Estimates from a network trained on simulations for possibly hypothetical materials.

With ML-GW (G₀W₀@r2SCAN), we obtain for Mg3Hg8SnTe12 (space group P1, triclinic) an estimated E_gap of 0.61 eV.

With ML-HSE, we obtain for Cs2RbLaF6 (space group P21/c) an estimated E_gap of 8.23 eV.

With ML-HSE, we obtain for Fr10Cr3Rh2F25 (space group C2/c, monoclinic) an estimated E_gap of 4.03 eV.

With ML-evGW0, we obtain for LiNbO3 (space group P4/mbm, tetragonal) an estimated E_gap of 3.60 eV.